## Sc3Pt12Al (P4/mmm)
ML-r2SCAN results
maximum ρλ over the transport axes: 17.0 ×10⁻¹⁶ Ω m²